Estimates from a network trained on simulations for real and hypothetical materials.

With ML-r²SCAN, we obtain for As2Li4O7 (P-1, triclinic) a hole effective mass mp* of 10.3 m0. Calculations on BF4Li (Cmmm, orthorhombic) with ML-r²SCAN yield a hole effective mass mp* of 6.7 m0.